ML-r2SCAN gives a Li2BaCdTe3(13-1) slab [C2/m] a valence band maximum below the vacuum level of 5.0 eV. ML-r2SCAN+rVV10 predicts that a NaPS3(010) slab [C2/m] has a valence band maximum below the vacuum level of 6.1 eV. ML-r2SCAN gives a barium orthoplumbate(001) slab [P2_1/c] a valence band maximum below the vacuum level of 4.2 eV. ML-r2SCAN predicts that a BiScCl6(10-10) slab [R3] has a valence band maximum below the vacuum level of 8.0 eV. ML-r2SCAN+rVV10 gives a NaLi2Y2BiSe6(100) slab [C2/m] a valence band maximum below the vacuum level of 5.2 eV. ML-r2SCAN+rVV10 gives the (10-10) surface of MoTeSe [P63mc] a valence band maximum below the vacuum level of 5.0 eV. ML-r2SCAN gives the (011) facet of SiO(TeO3) [P2_1/c] a valence band maximum below the vacuum level of 6.9 eV. ML-r2SCAN gives an ordered CdTe0.75S0.25(01-11) slab [P3m1] a valence band maximum below the vacuum level of 5.6 eV. ML-r2SCAN gives a Ba2SnSe2S2(120) slab [Ama2] a valence band maximum below the vacuum level of 5.2 eV. ML-r2SCAN gives the (101) surface of SrCuTeF [P4/nmm] a valence band maximum below the vacuum level of 3.4 eV. ML-r2SCAN gives an ordered Mg0.5Zn0.5S(010) slab [Pna2_1] a valence band maximum below the vacuum level of 6.6 eV. ML-r2SCAN+D4 predicts that the (110) surface of As4Se5 [Pna21] has a valence band maximum below the vacuum level of 5.5 eV. ML-r2SCAN gives the (001) surface of BaMgPt2S6 [Cmcm] a valence band maximum below the vacuum level of 3.2 eV. ML-r2SCAN+rVV10 predicts that a CaHg2O3(310) slab [C2/c] has a valence band maximum below the vacuum level of 5.5 eV. ML-r2SCAN predicts that a NaSrCaGeO4F(100) slab [P2_1/c] has a valence band maximum below the vacuum level of 5.7 eV. ML-r2SCAN+U predicts that the (20-21) surface of BaSO4 [P6222] has a valence band maximum below the vacuum level of 6.7 eV. ML-r2SCAN predicts that the (100) surface of LaOBr [Pbca] has a valence band maximum below the vacuum level of 7.1 eV. ML-r2SCAN predicts that a Ba2MgS3(101) slab [Pnma] has a valence band maximum below the vacuum level of 4.1 eV. ML-r2SCAN+rVV10 gives a BiSb2O3F3(131) slab [P2_1/c] a valence band maximum below the vacuum level of 6.3 eV. ML-r2SCAN gives a Na3Sc3H8Rh2(11-22) slab [P312] a valence band maximum below the vacuum level of 3.2 eV. ML-r2SCAN gives a monoclinic disodium carbonate(10-1) slab a valence band maximum below the vacuum level of 5.0 eV. ML-r2SCAN+rVV10 predicts that a zinc monoxide(100) slab [Fm-3m] has a valence band maximum below the vacuum level of 5.2 eV. ML-r2SCAN+rVV10 predicts that a BaPd2S4(201) slab [P2_1/m] has a valence band maximum below the vacuum level of 4.7 eV. ML-r2SCAN+rVV10 gives a Ra2TiO4(0001) slab [P31m] a valence band maximum below the vacuum level of 3.9 eV. ML-r2SCAN+rVV10 gives the (100) surface of Co3NbTe4 [P-43m] a valence band maximum below the vacuum level of 4.6 eV. ML-r2SCAN+U+rVV10 gives the (112) surface of BiZnO3 [P-1] a valence band maximum below the vacuum level of 6.3 eV. ML-r2SCAN gives a magnesium silicon arsenide(110) slab [Pna2_1] a valence band maximum below the vacuum level of 5.2 eV. ML-r2SCAN+rVV10 predicts that a CdGa2In2SiSb6(010) slab [Pc] has a valence band maximum below the vacuum level of 4.7 eV. ML-r2SCAN predicts that a Mg3Ca3TiSn5O18(011) slab [P2_1/m] has a valence band maximum below the vacuum level of 5.9 eV. ML-r2SCAN+rVV10 gives a potassium manganese trichloride(10-10) slab [P6_3/mmc] a valence band maximum below the vacuum level of 5.6 eV. ML-r2SCAN predicts that the (110) surface of Cs3PbTe3 [C2/m] has a valence band maximum below the vacuum level of 3.5 eV. ML-r2SCAN+rVV10 gives a NaNb3S8(010) slab [Cmcm] a valence band maximum below the vacuum level of 5.0 eV.